Machine-learning estimates, not calculations

crystal & case & method & migration barrier [eV] \\
\hline
monoclinic HfO$_2$ & diffusion of interstitial Pd, neutral charge state & ML-predicted HSE06 & 2.35 \\